Output of a DFT surrogate for materials that may not exist (not calculations):

We ran ML-r²SCAN on the (111) surface of Sr6ZnOs2O12 in C2/m and found that its valence band maximum below the vacuum level is 3.06 eV.